crystal; space group; functional; hole density of states mass [m_e]
Ca16H20O3; P-1, triclinic; ML-r²SCAN+rVV10; 5.4
Pb4Al3O8Cl; P4/mmm, tetragonal; ML-r²SCAN+U; 2.02
SrCu7Ge6Cr2O23; P1, triclinic; ML-r²SCAN+U; 7.5
lithium yttrium zirconium nitride LiYZr2N4; Cmcm, orthorhombic; ML-r2SCAN; 1.03
cerium chromium nitride Ce3CrN6; Cmc2_1, orthorhombic; ML-r2SCAN; 5.1
SrCrTaO5; C2/c; ML-r²SCAN+U; 9.4
CeSb3S6; P21/m; ML-r²SCAN+rVV10; 13.6
Te6O11Cl2; Cmcm, orthorhombic; ML-r²SCAN+rVV10; 4.5
Lu4N2Se3; Aem2; ML-r2SCAN; 0.84
nickel chromium oxide NiCr2O7; P6_3/m, hexagonal; ML-r²SCAN+U; 10.3
mercury vanadium oxide HgV2O6; C2/m, monoclinic; ML-r2SCAN; 3.06
Ca2YO3Br; P4/nmm; ML-r2SCAN; 5.0
Se44H22F4N4; P-1, triclinic; ML-r²SCAN+rVV10; 3.56
Ac2PbAt2; R-3m; ML-r²SCAN+rVV10; 3.44
manganese titanium technetium oxide Mn2TiTcO6; Pc, monoclinic; ML-r²SCAN+U; 7.7
NiMoO4·H2O; C2/c, monoclinic; ML-r²SCAN+U; 4.4
CdCo2(P2O7)2; P-1, triclinic; ML-r²SCAN+U; 7.2
strontium nickel hydride SrNiH6; R-3m, rhombohedral; ML-r2SCAN; 1.30
Cs2MgCdP2; P-4m2; ML-r²SCAN+rVV10; 2.20
Ge10H14B2CdCl4N2O4; P-1; ML-r²SCAN+rVV10; 3.70
Ac12FeNiBr20; P63mc; ML-r²SCAN+rVV10; 4.7
AcLu3Se4F4; Pmmn; ML-r2SCAN; 1.46
RbLi3In4Ge4Se16; R3; ML-r2SCAN; 4.0
yttrium tantalum nitride YTa3N6; P2_1/m, monoclinic; ML-r2SCAN; 1.42